Estimates for ideal, clean interfaces

Within ML-predicted r2SCAN+rVV10, a film of B2 TbMg (110) on cubic CoAl (110) is found to have a work of separation of 2.72 J/m².